Surrogate-model predictions for materials that may not exist (not first-principles results).

Calculations on K4BaV2S8 (space group No. 72) with ML-r2SCAN+rVV10 yield a predicted energy gap of 1.55 eV.
With ML-r2SCAN, we obtain for amorphous Ge40Se54Bi6 (remark: a learned potential made the glass) a zero-frequency dielectric constant of 16.7.